ML-r2SCAN gives MgZnCaF₆ [P-31c, no. 163] an electron effective mass of 0.58 m0.
ML-r2SCAN gives the TiY₂N₃ (010) surface [Immm, no. 71] an E_vac − E_F of 1.89 eV.